Estimated by a model fitted to DFT

Within surrogate r²SCAN+rVV10, P6$_2$22 NbGe$_2$ (10-11) grown on P4/mmm FePt (001) is found to have a work of separation of 4.1 J/m². Within surrogate r²SCAN+rVV10, Fm-3m BaO (100) grown on P4/nmm NaMgAs (001) is found to have a work of separation of 0.54 J/m². Within surrogate r²SCAN+rVV10, Al3Sc(111) on Si-ended W5Si3(110) (W5Si3 structure) (remark: this method has passed no lab check, and failed one on pairs that react) is found to have a work of separation of 2.39 J/m². Within surrogate r²SCAN+rVV10, Pm-3m SrTiO$_3$ (110) grown on I4/mmm BaO$_2$ (001) is found to have a work of separation of 0.63 J/m². Within surrogate r²SCAN+rVV10, P6$_3$/mmc Ru (10-10) grown on R-3m NaHoS$_2$ (10-14) (remark: this method failed a lab check: work of separation) is found to have a work of separation of 1.85 J/m². Fm-3m Cs$_2$TeCl$_6$ (111) grown on R-3m BaTiF$_6$ (11-20) was studied in surrogate r²SCAN+rVV10, where its work of separation equals 0.24 J/m². Sr(111) on Pd2Si(10−11) (Fe2P structure) was studied in surrogate r²SCAN+rVV10 (remark: this method has passed no lab check, and failed one on pairs that react), where its work of separation equals 2.25 J/m². Ta (110)/MoSi$_2$ (101) was studied in surrogate r²SCAN+rVV10 (remark: this method has passed no lab check, and failed one on pairs that react), where its work of separation equals 4.37 J/m². C2/m Ni$_3$Sn$_4$ (20-1) grown on Cmcm Fe$_3$Al$_2$Si$_4$ (001) was studied in surrogate r²SCAN+rVV10, where its work of separation equals 2.79 J/m². Fm-3m NaCl(110) on P63/mmc AgCoO2(10-10) was studied in surrogate r²SCAN+rVV10, where its work of separation equals 0.51 J/m². Within surrogate r²SCAN+rVV10, Pnma FeB (110) grown on Pnnm CaCl$_2$ (100) (remark: this method failed a lab check: work of separation) is found to have a work of separation of 0.54 J/m². Fm-3m Au (110) grown on Fm-3m Co (110) was studied in surrogate r²SCAN+rVV10, where its work of separation equals 3.03 J/m².